Estimates from a network trained on simulations (not calculations).

With ML-G0W0 with spin-orbit coupling, we obtain for Al₂Ga₃Sb₃P₂ in Imm2 a predicted band-gap energy of 1.41 eV. Calculations on Rb₄Mg₂CdTeS₅ in P1 with ML-G0W0 with spin-orbit coupling yield a predicted band-gap energy of 3.28 eV. With ML-HSE06, we obtain for Pd₃Hf₂P in P4₁32 a predicted band-gap energy of 0.00 eV. Calculations on KGeAs in P6₃mc with ML-HSE06 yield a predicted band-gap energy of 0.95 eV. Calculations on apatite-type Pb₅(PO₄)₃I with ML-HSE06 yield a predicted band-gap energy of 3.79 eV. With ML-HSE06, we obtain for Bi7SrIn4Ta3AsO28 in P1 a predicted band-gap energy of 0.58 eV. Calculations on Na₂AgCuF₈ in P2/m with ML-HSE06 yield a predicted band-gap energy of 2.48 eV. Calculations on Sr2Ta2O7 in Cmc21 with ML-HSE06 yield a predicted band-gap energy of 4.55 eV. Calculations on BiBrCl₂ in Cm with ML-HSE06+D3 yield a predicted band-gap energy of 3.79 eV. With ML-HSEsol, we obtain for K₂GaAlTe₄ in I4̄2m a predicted band-gap energy of 1.78 eV. With ML-HSE06, we obtain for Mg₃Sn₅ in Cmmm a predicted band-gap energy of 0.00 eV. Calculations on BaEuB₁₂O₈N₈ in C2 with ML-HSE06 yield a predicted band-gap energy of 2.40 eV.